Compound; Symmetry; System; Functional; Migration barrier [eV]
TiCr2SiTe2O16; C2/m; Cr migration by the vacancy mechanism, charge: 2, path: the easiest; ML-r2SCAN+U on a learned potential's paths; 2.49
MgV2O4; P21/c; magnesium vacancy hopping, ion charge: 2, path: the easiest; ML-r2SCAN+U on a learned potential's paths; 0.88
Cu2BeSnTe4; I-42m; Cu migration by the vacancy mechanism, charge: 3, path: the easiest; ML-r2SCAN+rVV10 on a learned potential's paths; 0.90
LaBiO3; Pnma; O migration by the vacancy mechanism, charge: -2, path: the easiest; ML-r2SCAN on a learned potential's paths; 0.54
NaMoO2; R-3m; molybdenum vacancy hopping, ion charge: 1, path: the easiest; ML-r2SCAN on a learned potential's paths; 1.71
Al3Ga4Ni6As2N3; R-3m; nickel hopping between interstitial positions, path: the easiest; ML-r2SCAN on a learned potential's paths; 0.91
CsCuF4; I4/mcm; cesium vacancy hopping, ion charge: 1, path: the easiest; ML-r2SCAN on a learned potential's paths; 0.70
Ca6RhCu; P-31c; calcium hopping between interstitial positions, path: the easiest; ML-r2SCAN on a learned potential's paths; 0.18
Ca8TeS7; Fm-3m; calcium vacancy hopping, ion charge: 2, path: the easiest; ML-r2SCAN+rVV10 on a learned potential's paths; 1.60
Ra3Sc2O5S; Cmm2; radium hopping between interstitial positions, ion charge: 2, path: the easiest; ML-r2SCAN on a learned potential's paths; 0.30
Hf2NbN3; C2/m; nitrogen vacancy hopping, path: the easiest; ML-r2SCAN on a learned potential's paths; 2.69
RhAl; C2/m; rhodium vacancy hopping, path: the easiest; ML-r2SCAN on a learned potential's paths; 2.37
RbNaMo3O10; Pnma; sodium hopping between interstitial positions, ion charge: 1, path: the easiest; ML-r2SCAN on a learned potential's paths; 0.47
Cu2HgGeS4; I-4; copper hopping between interstitial positions, ion charge: 1, path: the easiest; ML-HSE06 on a learned potential's paths; 0.23
Y3InSe6; R3; indium vacancy hopping, ion charge: 1, path: the easiest; ML-r2SCAN on a learned potential's paths; 1.17
Ca2TiGe2; P4/mbm; Ca migration by the vacancy mechanism, path: the easiest; ML-r2SCAN on a learned potential's paths; 0.75
chalcopyrite AgInTe2; -; silver hopping between interstitial positions, ion charge: 1, path: the easiest; ML-HSE06 on a learned potential's paths; 0.19
La2ZnSiO6; R-3; zinc hopping between interstitial positions, ion charge: 2, path: the easiest; ML-r2SCAN on a learned potential's paths; 0.22
Hf3ZrS8; R-3m; zirconium vacancy hopping, ion charge: 3, path: the easiest; ML-r2SCAN+rVV10 on a learned potential's paths; 1.64
LaY2MgVCo2; Pmm2; cobalt vacancy hopping, path: the easiest; ML-r2SCAN on a learned potential's paths; 1.10
Zn2Cu6Mo3Ir; P-1; copper vacancy hopping, path: the easiest; ML-r2SCAN on a learned potential's paths; 0.78
Gd3Rh5O12; Ia-3d; gadolinium vacancy hopping, ion charge: 3, path: the easiest; ML-HSE06 on a learned potential's paths; 2.60
AlSi3; P-1; silicon vacancy hopping, path: the easiest; ML-r2SCAN on a learned potential's paths; 0.40
Cs2TeCl4; P4/mmm; cesium vacancy hopping, ion charge: 1, path: the easiest; ML-HSE06 on a learned potential's paths; 0.43